{"compound": "ordered K1.75Na0.25Y2PaTe6", "space_group": "C2/m", "method": "ML-r²SCAN+rVV10", "estimated band-gap energy [eV]": 0.45}
{"compound": "orthorhombic Rb2P3 (111) with an orthorhombic Sb2S3 (100) overlayer", "method": "ML-r²SCAN+rVV10 with HSE06 band edges", "hole barrier from Sb2S3 into Rb2P3 [eV]": -1.51}
{"compound": "La3Sc9Se18S20", "space_group": "P21/m", "method": "ML-r²SCAN+rVV10", "direction-averaged phonon thermal conductivity of the isotopically pure crystal at 300 K from the Boltzmann transport equation with r2SCAN [W/m·K]": 1.23}
{"compound": "Li4SiSn3O10", "space_group": "P2", "method": "ML-HSE", "ε_inf": 3.25}
{"compound": "amorphous HfO2/Bi3Tl interface, with 7 O/nm² at the interface", "method": "ML-r²SCAN", "remark": "a learned potential made the glass; this method failed a lab check", "metal gate effective work function [eV]": 5.08}
{"compound": "AgPd2Pt", "space_group": "Cmmm", "method": "ML-r²SCAN", "incompressibility [GPa]": 184}
{"compound": "cubic Li (110) on monoclinic La2SiO5 (010)", "method": "ML-r²SCAN+rVV10", "remark": "this method failed a lab check", "work of separation W_sep [J/m^2]": 0.90}
{"compound": "O7Pb2Rb2Ti2", "space_group": "P-3m1", "system": "substitutional niobium on the titanium site", "method": "an ML model of the study of a defect (r²SCAN, against HSE06's band edges, with one trapped carrier's self-interaction removed)", "remark": "further charges may be stable", "defect formation enthalpy at mid-gap EF under the growth conditions most favourable to the defect [eV]": 0.54}
{"compound": "SrGe2F6", "space_group": "C2/m", "method": "ML-HSE", "estimated band-gap energy [eV]": 5.17}
{"compound": "Mg4O9Ru2", "space_group": "P-3c1", "method": "ML-r²SCAN", "estimated band-gap energy [eV]": 1.47}
{"compound": "R-3m As(0001) on Cm AlGa3N4(010) [wurtzite (11-20)]", "method": "ML-r²SCAN+rVV10 with HSE06 band edges", "remark": "this method failed a lab check", "Schottky barrier height for electrons [eV]": 1.67}
{"compound": "glassy S26Te74", "method": "ML-r²SCAN+D3", "remark": "a learned potential made the glass", "energy of formation per atom [eV per atom]": 0.10}
{"compound": "Hg3Bi6As2Ru2Se14", "space_group": "Fd-3m", "method": "ML-r²SCAN", "electronic dielectric permittivity εel (r2SCAN meta-GGA)": 17.6}
{"compound": "ordered ZrTe0.5S1.5", "space_group": "Cmmm", "method": "ML-HSE", "estimated band-gap energy [eV]": 0.37}
{"compound": "BaP14Zn", "space_group": "Pnma", "system": "phosphorus vacancy", "method": "ML-HSE", "remark": "further charges may be stable", "ε(0/−1) − Ev [eV]": 1.02}
{"compound": "(110)-oriented Cu6Ge4K4Mg2S13 surface", "space_group": "I-42m", "method": "ML-r²SCAN", "ionization potential (IP) [eV]": 4.19}
{"compound": "cubic Nb (110) on a cubic C (100) substrate", "method": "ML-r²SCAN+rVV10 with HSE06 band edges", "remark": "this method failed a lab check", "Schottky barrier height for electrons [eV]": 4.16}
{"compound": "Ba3CuO7ScZr", "space_group": "P4/nmm", "method": "ML-HSE", "ε_inf": 4.15}
{"compound": "In0.5625Ga0.4375As0.875Sb0.125/AlAs on Al0.0625Ga0.9375As(001)", "method": "ML-HSE06 with spin–orbit coupling", "remark": "this method failed a lab check", "electron barrier from In0.5625Ga0.4375As0.875Sb0.125 into AlAs [eV]": 0.52}
{"compound": "Bi2S6SnZr", "space_group": "Cmc2_1", "method": "ML-r²SCAN+rVV10", "CBM effective mass [m0]": 0.69}
{"compound": "face-centered cubic Ag", "system": "dilute Si impurity", "method": "ML-r²SCAN", "solution enthalpy referenced to the pure solute element [eV]": 0.88}
{"compound": "ordered Ba2CdAs2.5P5.5", "space_group": "Pm", "method": "ML-r²SCAN+rVV10", "E_form [eV per atom]": -0.61}
{"compound": "CaGa3O7Y", "space_group": "R-3m", "method": "ML-r²SCAN", "remark": "without LO-TO splitting", "highest phonon wavenumber at q = 0 (without LO–TO splitting) [1/cm]": 796}
{"compound": "(010)-oriented O4SZn surface", "space_group": "P2/c", "system": "from the bulk band edges", "method": "ML-r²SCAN", "ionization potential (IP) [eV]": 8.45}